{"formula": "tantalum zirconium silicon aluminum oxide glass (Ta0.65Zr0.13Si0.11Al0.11O2.27)", "xc": "ML-r²SCAN+rVV10", "remark": "a learned potential made the glass", "dens. [g/cm^3]": 6.4}
{"formula": "tetragonal CaMoO4(001) with a cubic Ag(111) overlayer", "xc": "ML-r²SCAN+rVV10 with HSE06 band edges", "remark": "this method failed a lab check", "n-SBH [eV]": 0.5}
{"formula": "FePtSb2Te2", "sg": "P21, monoclinic", "case": "(101) surface plane, from the bulk band edges", "xc": "ML-HSE06", "IP [eV]": 5.1}
{"formula": "K2ZrO3", "sg": "Cmc21", "xc": "ML-r2SCAN", "predicted E_g [eV]": 4.3}
{"formula": "hexagonal NbSe2(0001) deposited on tetragonal CuInSe2(110)", "xc": "ML-r²SCAN+rVV10", "remark": "this method failed a lab check", "work per unit area to separate the interface into two free surfaces [J m-2]": 0.3}
{"formula": "amorphous Si52Al26Y22 oxynitride with 16% N", "xc": "ML-r2SCAN", "remark": "a learned potential made the glass", "E_form [eV per atom]": -2.8}
{"formula": "Ca4Sc4InAgAu10", "sg": "P4/mmm, tetragonal", "xc": "ML-r2SCAN", "bulk elastic modulus [GPa]": 85}
{"formula": "Hg5V3O12F", "sg": "P-1, triclinic", "xc": "ML-HSE06", "electronic part of the relative permittivity (ε_el)": 4.2}
{"formula": "Pm-3m Ca3SnO(110) on Pnma LaScO3(001)", "xc": "ML-r²SCAN+rVV10", "remark": "this method failed a lab check", "work per unit area to separate the interface into two free surfaces [J m-2]": 1.1}
{"formula": "Ca8Cd7ZnO16", "sg": "P-1, triclinic", "xc": "ML-r²SCANh", "predicted E_g [eV]": 3.2}
{"formula": "Nb2Pd3S8", "sg": "Immm", "case": "neutral S vacancy, S-rich", "xc": "ML-r2SCAN", "formation energy E_f [eV]": 1.8}
{"formula": "Mo(111)/monolayer GaS", "xc": "ML-r²SCAN+rVV10 with HSE06 band edges", "remark": "this method failed a lab check", "n-SBH [eV]": 1.0}
{"formula": "BaV3NS4", "sg": "C2/m, monoclinic", "xc": "ML-r2SCAN", "heat of formation [eV per atom]": -1.5}
{"formula": "interface between Pd(001) and BaO-terminated BaTiO3(001)", "xc": "ML-r²SCAN+rVV10", "remark": "this method failed a lab check", "reversible work per unit area to separate the interface into two free surfaces [J m-2]": 1.0}
{"formula": "rhombohedral KLaO2(10-14) with a cubic LaCd(111) overlayer, coincidence cell 2", "xc": "ML-r²SCAN+rVV10 with HSE06 band edges", "remark": "this method failed a lab check", "n-SBH [eV]": 1.1}
{"formula": "CaZr15Si16", "sg": "Cm, monoclinic", "xc": "ML-r2SCAN", "shear modulus μ [GPa]": 93}
{"formula": "AsS", "sg": "Pbcn, orthorhombic", "case": "oxygen in an interstitial position (O(i)), at the chemical potential limit most favorable to the defect", "xc": "ML-r²SCAN+rVV10 with HSE06 band edges", "remark": "further charges may be stable", "midgap formation energy [eV]": 1.0}
{"formula": "interface between RuAl(110) and Ti2N(101)", "xc": "ML-r²SCAN+rVV10", "remark": "this method failed a lab check", "reversible work per unit area to separate the interface into two free surfaces [J m-2]": 3.5}
{"formula": "crystalline Pb3Lu on amorphous Al2O3", "xc": "ML-r2SCAN", "remark": "a learned potential made the glass", "work of separation W_sep without relaxation [J m-2]": 1.1}
{"formula": "Pd(110)/monolayer SnSe", "xc": "ML-r²SCAN+rVV10", "ideal work of separation (unrelaxed) [J m-2]": 3.1}
{"formula": "GaGeAs", "sg": "P3m1, trigonal", "case": "temperature: 300", "xc": "ML-r²SCAN+rVV10", "mean κ_lat at 300 K with no phonon–isotope scattering (r2SCAN phonon BTE) [W/mK]": 42}
{"formula": "largely disordered ScTi on amorphous Al2O3", "xc": "ML-r2SCAN", "remark": "a learned potential made the glass", "work of separation W_sep without relaxation [J m-2]": 4.7}
{"formula": "LiScMo3O8", "sg": "P63mc, hexagonal", "xc": "ML-r2SCAN", "shear modulus μ [GPa]": 76}
{"formula": "SrPdO3", "sg": "C2221, orthorhombic", "case": "(101) surface plane", "xc": "ML-r²SCAN+U", "specific surface energy [J m-2]": 1.2}